Estimates for ideal, clean interfaces

With estimated r²SCAN+rVV10, we obtain for P42/mnm V8N(100) on Pnnm CuSe2(010) a work of separation of 4.58 J/m². With estimated r²SCAN+rVV10, we obtain for orthorhombic Cu3Ge(001)/tetragonal Ta2Si(112) a work of separation of 3.96 J/m². With estimated r²SCAN+rVV10, we obtain for cubic AlSb(110)/cubic Th3P4(110) a work of separation of 1.19 J/m². With estimated r²SCAN+rVV10, we obtain for Rh(111) on TiSi2(010) (C54 type) (remark: this method has passed no lab check, and failed one on pairs that react) a work of separation of 4.66 J/m². Calculations on cubic TlBr(110)/orthorhombic SiSe2(010) with estimated r²SCAN+rVV10 yield a work of separation of 0.21 J/m². Calculations on cubic MgAg(110)/rhombohedral B13C2(01-12) with estimated r²SCAN+rVV10 yield a work of separation of 2.69 J/m². With estimated r²SCAN+rVV10, we obtain for cubic ThTe(111)/orthorhombic W2C(010) a work of separation of 3.77 J/m². Calculations on orthorhombic LaRh(001)/tetragonal Mo3B2(100) with estimated r²SCAN+rVV10 yield a work of separation of 3.24 J/m². Calculations on cubic VH2(111)/tetragonal Y2BiO2(103) with estimated r²SCAN+rVV10 yield a work of separation of 1.24 J/m². With estimated r²SCAN+rVV10, we obtain for hexagonal Ti2AlN(0001)/tetragonal CaHBr(001) (remark: this method failed a lab check: work of separation) a work of separation of 0.44 J/m². With estimated r²SCAN+rVV10, we obtain for Pm-3m MgPd(110) on P42/mnm IrO2(100) a work of separation of 3.36 J/m². With estimated r²SCAN+rVV10, we obtain for Pm-3m LuPd(110) on P6/mmm ZrB2(10-11) a work of separation of 2.77 J/m². With estimated r²SCAN+rVV10, we obtain for Au(111) on Ti-terminated Mn5Si3-type Ti5Si3(0001) (remark: this method has passed no lab check, and failed one on pairs that react) a work of separation of 3.33 J/m². With estimated r²SCAN+rVV10, we obtain for TiSi2(010) [Cmcm]/cubic Pt(110) a work of separation of 4.87 J/m². Calculations on I4/mcm RbN3(001) on P-4m2 HgCdTe2(001) [zincblende (100)] with estimated r²SCAN+rVV10 yield a work of separation of 0.32 J/m². With estimated r²SCAN+rVV10, we obtain for cubic Ta(100)/orthorhombic CdP2(010) (remark: this method failed a lab check: work of separation) a work of separation of 3.41 J/m². Calculations on orthorhombic TaB(001)/monoclinic In2Ge2O7(111) with estimated r²SCAN+rVV10 (remark: this method failed a lab check: work of separation) yield a work of separation of 3.06 J/m². Calculations on R-3m Ti8C5(01-15) on Pm-3m LaPd3(111) with estimated r²SCAN+rVV10 yield a work of separation of 3.27 J/m². Calculations on hexagonal Ti2GaN(0001)/cubic SnF3(100) with estimated r²SCAN+rVV10 (remark: this method failed a lab check: work of separation) yield a work of separation of 3.75 J/m². Calculations on rhombohedral PdCoO2(01-15)/hexagonal Ta2GaC(0001) with estimated r²SCAN+rVV10 yield a work of separation of 4.51 J/m². Calculations on rhombohedral PdCoO2(01-12)/cubic ZrO2(111) with estimated r²SCAN+rVV10 (remark: this method failed a lab check: work of separation) yield a work of separation of 1.72 J/m². Calculations on trigonal ZrTe2(0001)/cubic Au(111) with estimated r²SCAN+rVV10 yield a work of separation of 0.79 J/m². Calculations on tetragonal K2PtCl4(001)/cubic RbCaF3(100) with estimated r²SCAN+rVV10 yield a work of separation of 0.46 J/m². Calculations on Sr(111) on Zr-terminated 211 MAX-type Zr2SnC(0001) with estimated r²SCAN+rVV10 (remark: this method has passed no lab check, and failed one on pairs that react) yield a work of separation of 1.64 J/m². Calculations on monoclinic MoTe2(001)/orthorhombic CsS(011) with estimated r²SCAN+rVV10 (remark: this method failed a lab check: work of separation) yield a work of separation of 0.28 J/m². With estimated r²SCAN+rVV10, we obtain for tetragonal MoSi2(001)/rhombohedral IrF3(10-14) (remark: this method failed a lab check: work of separation) a work of separation of 3.32 J/m². Calculations on cubic Ir(110)/rhombohedral Bi2Te3(0001) with estimated r²SCAN+rVV10 (remark: this method failed a lab check: work of separation) yield a work of separation of 2.19 J/m². Calculations on cubic GaSb(100)/cubic CaSe(100) with estimated r²SCAN+rVV10 yield a work of separation of 0.69 J/m². Calculations on Fd-3m ZnGa2O4(111) on P63/mmc CuAlO2(11-20) with estimated r²SCAN+rVV10 yield a work of separation of 1.92 J/m². Calculations on I4/mcm Hf2Ge(101) on P42/n Nb3Si(100) with estimated r²SCAN+rVV10 yield a work of separation of 3.43 J/m². With estimated r²SCAN+rVV10, we obtain for cubic CoSi(100)/hexagonal Nd(0001) a work of separation of 3.35 J/m². With estimated r²SCAN+rVV10, we obtain for V(110) on B-terminated aluminium diboride-type NbB2(0001) (remark: this method has passed no lab check, and failed one on pairs that react) a work of separation of 6.03 J/m².